| compound | theory | free energy of segregation to grain boundaries [eV] |
|---|---|---|
| C in Ru at 900 K | ML-r2SCAN | -1.0 |
| Cr impurity in Ag at T = 600 K | ML-r2SCAN | 0.0 |
| I impurity in Au at T = 600 K | ML-r2SCAN | -0.7 |
| Au impurity in Ni at T = 450 K | ML-r2SCAN | -0.6 |
| Sc impurity in Cu at T = 550 K | ML-r2SCAN | -0.8 |
| O dissolved in Co (hcp) at 600 K | ML-r2SCAN | -0.9 |
| O impurity in Cu at T = 650 K | ML-r2SCAN | -0.8 |
| S impurity in Al at T = 550 K | ML-r2SCAN | -1.1 |
| O impurity in Pt at T = 450 K | ML-r2SCAN | -0.6 |
| Fe impurity in Mo at T = 600 K | ML-r2SCAN | -0.6 |
| Zr impurity in Al at T = 850 K | ML-r2SCAN | -0.4 |
| Cr impurity in Ni at T = 850 K | ML-r2SCAN | -0.2 |